Machine-learning estimates, not calculations

Crystal & Space group & System & Theory & Result \\
\hline
rutile GeO2 & - & +2 state of Pd atom at an interstitial site & surrogate r2SCAN & migration enthalpy 0.92 eV \\
HfO2 & Pca21 & interstitial In diffusion, polar orthorhombic, charge +1 & estimated r2SCAN & migration barrier 1.76 eV \\
wurtzite ZnO & - & mobile interstitial P [+1] & surrogate HSE06 & migration barrier 1.17 eV \\
SiC & P63mc & vacancy-mediated magnesium diffusion, 4H, on Si's site, paired with a vacancy of Si, charge -1 & ML-estimated r2SCAN & migration barrier 4.18 eV \\
Cu2O & Pn-3m & vanadium migration by the interstitial mechanism, cuprite, charge +2 & estimated DFT (r2SCAN) & migration barrier 0.83 eV \\
BeO & - & C_O + V_O complex carrying total charge 0, wurtzite & surrogate HSE06 & migration barrier 4.3 eV \\
GaN & P63mc & interstitial Ge diffusion, wurtzite, charge 0 & ML-estimated r2SCAN & activation energy for migration 1.15 eV \\
InP & F-43m & Au migration by the interstitial mechanism, zinc-blende, charge -1 & estimated r2SCAN & hopping barrier for long-range diffusion 0.75 eV \\
CaF2 & Fm-3m & +4 state of Hf_int, fluorite-type & ML-estimated HSE06 & migration barrier 2.98 eV \\
ZnSe & F-43m & interstitially diffusing Re in the 0 charge state, zinc-blende & estimated r2SCAN & rate-limiting migration barrier 0.97 eV \\
GaP & F-43m & Si_i(+1), zinc-blende & ML-predicted r2SCAN & migration barrier 0.93 eV \\
SiO2 & P3221 & C migration by the vacancy mechanism, α-quartz, on O's site, paired with a vacancy of O, charge +2 & surrogate r2SCAN & kinetic barrier to long-range diffusion 3.68 eV \\
InGaZnO4 & P2/m & Nb(i), q = +5, ordered crystalline & ML-HSE06 & diffusion barrier 1.66 eV \\
Si & - & -1 state of the C interstitial, diamond-cubic & ML-estimated HSE06 & kinetic barrier to long-range diffusion 0.57 eV \\